Assume the ML-estimated Young's modulus of Ti0.65Ta0.088Cr0.022V0.24C is 502 GPa.
This thesis concerns MoC, which has an ML-estimated elastic modulus of 551 gigapascals.